Surrogate-model predictions

We ran ML-r2SCAN+rVV10 on cubic ZrC(100)/cubic SnTe(100) (remark: this method failed a lab check: work of separation) and found that its work of separation W_sep is 1 J/m².
We ran ML-r2SCAN+rVV10 on tetragonal Cu2ZnGeSe4(101)/monoclinic HfO2(10-1) and found that its work of separation W_sep is 0.9 J/m².
We ran ML-r2SCAN+rVV10 on P4/nmm ZrSiS(001) on P6222 NbSi2(10-11) and found that its work of separation W_sep is 1.3 J/m².
When Sn(100) on ZnF2(110) (rutile structure) is calculated with ML-r2SCAN+rVV10 (remark: this method failed a lab check: a work of adhesion's change between two substrates), the work of separation W_sep is 0.4 J/m².
We ran ML-r2SCAN+rVV10 on monoclinic TaSe3(001)/cubic Co2MnSi(110) and found that its work of separation W_sep is 1.4 J/m².
When tetragonal Co2B(101)/tetragonal CuAu(001) is calculated with ML-r2SCAN+rVV10, the work of separation W_sep is 4 J/m².
When tetragonal YPO4(110)/monoclinic BiO2(100) is calculated with ML-r2SCAN+rVV10, the work of separation W_sep is 0.3 J/m².
When orthorhombic BaAg2(011)/monoclinic Y2Si2O7(110) is calculated with ML-r2SCAN+rVV10 (remark: this method failed a lab check: work of separation), the work of separation W_sep is 1.1 J/m².
We ran ML-r2SCAN+rVV10 on cubic Rh(110)/rhombohedral Ni3S2(10-11) and found that its work of separation W_sep is 3 J/m².
When cubic VTc(111)/cubic GaSb(110) is calculated with ML-r2SCAN+rVV10 (remark: this method failed a lab check: work of separation), the work of separation W_sep is 3.1 J/m².
We ran ML-r2SCAN+rVV10 on hexagonal Hf2S(0001)/cubic NdB6(111) and found that its work of separation W_sep is 3.4 J/m².
When tetragonal YSi2(001)/tetragonal ZrH2(101) is calculated with ML-r2SCAN+rVV10, the work of separation W_sep is 2.2 J/m².
When cubic NdZn(110)/cubic Ta(100) is calculated with ML-r2SCAN+rVV10, the work of separation W_sep is 2.9 J/m².
When I4/mmm TiH2(101) on Pm-3n Nb3Au(110) is calculated with ML-r2SCAN+rVV10, the work of separation W_sep is 3.3 J/m².
We ran ML-r2SCAN+rVV10 on orthorhombic WP2(021)/cubic TiN(100) and found that its work of separation W_sep is 1.7 J/m².
When tetragonal V3B2(110)/rhombohedral RhF3(10-14) is calculated with ML-r2SCAN+rVV10 (remark: this method failed a lab check: work of separation), the work of separation W_sep is 5.4 J/m².